Estimated by a model fitted to DFT

We ran ML-estimated r2SCAN on Br migration by the interstitial mechanism in SiO2 (space group P3221) (α-quartz, charge +1) and found that its migration barrier is 0.56 eV. When the 1NN complex of an empty Ga lattice site with K substituting for Ga in wurtzite GaN is calculated with estimated HSE06, the binding energy (positive if they attract) (Fermi level at the conduction band's bottom) is -1.4 eV. We ran ML-predicted HSE06 on the B_C-H_i complex in diamond and found that its pair binding energy at total charge -1 is -0.21 eV. When Pd atom at an interstitial site carrying total charge 0 in rutile GeO2 is calculated with ML-r2SCAN, the migration barrier is 0.37 eV. We ran surrogate HSE06 on Zn on Zr's site next to interstitial Ni in monoclinic ZrO2 and found that its energy released by the reaction Zn_Zr(-1) + Ni_i(+2) → Zn_Zr–Ni_i(+1) is 1.93 eV. When silver hopping via vacancies in Ir (space group Fm-3m) (fcc, on Ir's site, paired with a vacancy of Ir) is calculated with surrogate r2SCAN, the migration barrier is 2.47 eV. When Ta_int, q = +3 in hafnon, HfSiO4 is calculated with ML-HSE06, the long-range migration barrier is 0.64 eV. When P at a site normally held by In paired with the F-on-P substitution at nearest-neighbour distance in zinc-blende InP (space group F-43m) is calculated with ML-estimated HSE06, the binding energy associated with F_P(0) + P_In(+1) → F_P–P_In(+1) is 1.77 eV. We ran surrogate HSE06 on the Sr_In-H_i pair in InGaZnO4 (space group P2/m) (an ordered alloy) and found that its equilibrium binding energy at mid-gap is 0.65 eV. We ran surrogate HSE06 on the nearest-neighbour pair of the F_O substitutional defect and the C_La substitutional defect in rhombohedral LaAlO3 and found that its complex binding energy, C_La(+3) + F_O(+1) → C_La–F_O(+4) is 0.14 eV. We ran ML-estimated HSE06 on Ag on the Mo sublattice in the first coordination shell of a single Si atom replacing S in bulk 2H-MoS2 and found that its fixed-charge binding energy (q = -2) is 1.02 eV. When a vacancy of Zn next to interstitial Ni in B4 ZnO is calculated with ML-HSE06, the fixed-charge binding energy (q = +1) is 3.05 eV. When the nearest-neighbour pair of the Cu interstitial and a single As atom replacing Si in 3C-SiC (space group F-43m) is calculated with ML-predicted HSE06, the fixed-charge binding energy (q = +2) is -0.46 eV. We ran estimated HSE06 on the N-on-O substitution next to Te substituting for O in rutile TiO2 and found that its binding energy in the neutral charge state is 0.37 eV. We ran ML-HSE06 on a nearest-neighbor pair of Ti in place of one Si atom and a Sr_Si substitution in β-Si3N4 (remark: shallow levels aren't counted) and found that its -2/-3 level, VBM-referenced is 4.85 eV. When Cd occupying one Hf site with the Ti-on-Hf substitution as its nearest neighbour in monoclinic HfO2 is calculated with ML-predicted HSE06 (remark: shallow levels aren't counted), the transition level above valence band (-2/-3) is 4.31 eV.